Approximate values from a learned model for materials that may not exist:

Q: What does ML-r²SCAN+rVV10 with HSE06 band edges give for interstitial copper in ordered InAs0.875P0.125 (space group F-43m) (remark: further charges may be stable)?
A: The (+/0) donor level above the valence band is 0.47 eV.

Q: What does ML-r2SCAN give for Er2ZrNi2 (space group R-3)?
A: The shear modulus G is 19.4 GPa.

Q: What does ML-r2SCAN give for Y2Ru3Ir (space group R-3m)?
A: The shear modulus G is 52 GPa.

Q: What does ML-r2SCAN give for a (101) slab of Fe2In (space group I4/mmm)?
A: The vacuum work function is 4.16 eV.